These calculated values have been blurred a little, so none is exact.

With exchange and correlation described by approximate r2SCAN, the migration barrier along [0 0 1] for Ag_i migration in GeO2 (P3_121, α-quartz, q = +1) is about 0.15 eV.
For Mg incorporated on the Cu sublattice neighboring Cl incorporated on the O sublattice in Cu2O (Pn-3m) (remark: Cl_O–Mg_Cu(0) can rearrange into a lower defect; Cl_O–Mg_Cu can rearrange into a lower defect; the host may rearrange around Cl_O(-1)), the Eb for Cl_O^- + Mg_Cu^+ → (Cl_O-Mg_Cu)^0 (> 0 is attractive) expected from approximate HSE06 is 0.99 eV.
As for Cl_i at the Si0.75Ge0.25/Si(001) heterointerface (1.69×10¹⁴ atoms/cm²) (remark: the alloy is an ordered stand-in), the energy of the interstitial configuration in the interior of silicon, measured from the primary interface site with approximate HSE06 comes out at about 0.12 eV.
Evaluating the E_seg per defect for a Σ3(112) grain boundary in Mo with O in hole 1 and O in hole 2 and S for its tight atom, in a 2-fold cell with approximate r2SCAN gives -1.08 eV.
Modelling Y incorporated on the Hf sublattice neighboring S incorporated on the O sublattice in baddeleyite-type HfO2 (remark: a level of S_O–Y_Hf may be missing) with approximate HSE06, one finds that the metastable (+/0) charge transition level below the CBM is about 3.14 eV.
For P4/mmm FePd(001) on Pm-3m TlCl(100) (remark: this method failed a lab check: work of separation), the work per unit area to separate the interface into two free surfaces at the approximate r2SCAN+rVV10 level of theory is about 0.67 J/m2.
For Ga_Ge or Ga_Si at the Si0.5Ge0.5/Si(001) interface (0.84×10¹⁴ atoms/cm²) (remark: the alloy is an ordered stand-in), the E_seg (relative to bulk Si0.5Ge0.5) at the approximate r2SCAN level of theory is about 0.08 eV.
With exchange and correlation described by approximate r2SCAN, the E_seg (relative to bulk GaN) for B substituting for Al or Ga at the Al0.25Ga0.75N/GaN(0001) interface (0.71×10¹⁴ atoms/cm²) is 0.0 eV.
